Surrogate-model predictions

Within estimated HSE06, Mo substituting for Ga paired with a H_i interstitial in β-Ga2O3 is found to have a binding energy when E_F lies at the host's own trapped hole's level of -0.99 eV.

Ge on Si's site next to Nb on Si's site in α-quartz SiO2 was studied in surrogate HSE06, where its neutral-state association energy equals 0.11 eV.

Within ML-estimated HSE06, the first-neighbour pair formed by the H interstitial and an extra Cu atom between lattice sites in α-Al2O3 is found to have a binding energy (Fermi level at the conduction band's bottom) of 0.32 eV.

Cl on the C site paired with F at a Si site in 4H-SiC was studied in estimated HSE06, where its energy lowering upon pairing, Cl_C(+2) + F_Si(0) → Cl_C–F_Si(+2) equals 4.17 eV.

A nearest-neighbor pair of the Hf vacancy and substitutional Y on the Hf sublattice in monoclinic HfO2 was studied in ML-predicted HSE06, where its binding energy (positive if they attract) (Y_Hf(-1) + v_Hf(+1) → Y_Hf–v_Hf(0)) equals 0.67 eV.

Hf on Si's site next to Li on Si's site in β-Si3N4 (P63/m) was studied in surrogate HSE06, where its association energy for Hf_Si(0) + Li_Si(-1) → Hf_Si–Li_Si(-1) equals 0.81 eV.

Within ML-predicted HSE06, a single Be atom replacing Ga directly beside the Na-on-Ga substitution in zinc-blende GaAs is found to have a binding energy (positive if they attract) (Fermi level at the conduction band's bottom) of -0.48 eV.

Within ML-HSE06, the nearest-neighbour configuration of the Li_i defect and Sn substituting for Mo in molybdenite (MoS2) (P63/mmc) is found to have a stabilization energy of the pair in Sn_Mo(-1) + Li_i(+1) → Sn_Mo–Li_i(0) of 0.49 eV.